Rough figures, taken from calculations and perturbed at random.

This section concerns B substituting for Si in plane 5 (site 1, 4 Si neighbors) at the a-Ti0.50Si0.50/Si interface, sample 23, whose energy change on segregation from the bulk in approximate r2SCAN (Ansatz, on VASP's structure) is about -0.36 eV.
Within approximate r2SCAN (VASP, unrelaxed, k points: 4, spin orbit: False), the energy change on segregation from the bulk for the Si/amorphous Ti0.62Si0.38 interface (sample 2) with Sn in place of Si at site 1 of layer 1 (neighboring atoms: 2 Ti and 5 Si) comes to about 0.3 eV.
As for As for Si in plane 2 (site 3, with 2 Ge and 2 Si as neighbours) at a contact of amorphous Ti0.50(Si,Ge)0.50 on Si0.5Ge0.5, wide sample 6, the energy change on segregation from the bulk with approximate r2SCAN (VASP, relaxed) comes out at about -0.72 eV.
Question: For the Si/amorphous Ti0.33Si0.67 interface (sample 3) with C in place of Si at site 3 of layer 1 (neighboring atoms: 1 Ti and 4 Si), what is the energy change on segregation from the bulk in approximate r2SCAN (VASP, relaxed)? Answer: 0.22 eV.
We report the approximate r2SCAN (VASP, relaxed, spin orbit: False) energy change on segregation from the bulk for In substituting for Si in plane 4 (site 4, 4 Si neighbors) at the a-Pt0.50Si0.50/Si interface, sample 1 as about 0.1 eV.
Here the energy change on segregation from the bulk for Al for Ge in plane 1 (site 2, with 3 Ti, 2 Ge and 1 Si as neighbours) at a contact of amorphous Ti0.50(Si,Ge)0.50 on Si0.5Ge0.5, sample 10 is given by approximate HSE06 + spin-orbit coupling as -0.53 eV.
Approximate r2SCAN (VASP, relaxed, spin orbit: False) predicts the energy change on segregation from the bulk for substitutional Sb on Si site 8 (8 Ti and 1 Si neighbors) in the film of the amorphous Ti0.62Si0.38/Si contact (sample 2) to be about -0.20 eV.
When the Se-for-Si substitution in layer 4 of a-Ti0.33(Si,Ge)0.67/Si0.5Ge0.5 interface sample 4 (site 2, NN: 3 Ge + 1 Si) is treated with approximate r2SCAN (VASP, relaxed), the energy change on segregation from the bulk is -0.16 eV.
If approximate HSE06 + spin-orbit coupling is used for the phosphorus impurity replacing the silicon atom at site 1 (surrounded by 4 Si) in atomic layer 3 of sample 23 of an amorphous Ti0.50(Si,Ge)0.50 contact to Si0.5Ge0.5, the resulting energy change on segregation from the bulk is about -0.78 eV.
For the energy change on segregation from the bulk for B substituting for Si in plane 5 (site 1, 4 Si neighbors) at the a-Ti0.50Si0.50/Si interface, sample 10, the approximate r2SCAN (VASP, relaxed) value is -0.50 eV.
For reference, the approximate HSE06 + spin-orbit coupling energy change on segregation from the bulk for wide sample 4 of the a-Ti0.50(Si,Ge)0.50/Si0.5Ge0.5 contact stack with Sb in place of Si in the film (site 22, coordination shell of 7 Ti, 1 Ge and 1 Si) is about -1.2 eV.
What does approximate HSE06 + spin-orbit coupling give for the energy change on segregation from the bulk of the C-for-Si substitution in layer 2 of a-Ti0.62(Si,Ge)0.38/Si0.5Ge0.5 interface sample 1 (site 1, NN: 2 Ge + 2 Si)? about 0.16 eV.
Estimated energy change on segregation from the bulk for the Ga-for-Si substitution in layer 3 of a-Ti0.50(Si,Ge)0.50/Si0.5Ge0.5 interface sample 4 (site 1, NN: 3 Ge + 1 Si) (approximate HSE06 (VASP, unrelaxed)): about -0.79 eV.
The approximate r2SCAN (VASP, relaxed) value of the energy change on segregation from the bulk for the Si/amorphous Ti0.50Si0.50 interface (sample 23) with Sb in place of Si at site 3 of layer 2 (neighboring atoms: 2 Ti and 3 Si) is -0.7 eV.
For reference, the approximate HSE06 + spin-orbit coupling energy change on segregation from the bulk for the As-for-Si substitution in layer 1 of a-Ti0.50(Si,Ge)0.50/Si0.5Ge0.5 interface sample 15 (site 1, NN: 3 Ge + 1 Si) is -0.7 eV.
In the approximate r2SCAN (VASP, unrelaxed) description of the S-for-Si substitution in layer 1 of wide a-Ti0.50Si0.50/Si interface sample 4 (site 7, NN: 4 Ti + 3 Si), the energy change on segregation from the bulk is about -1.6 eV.
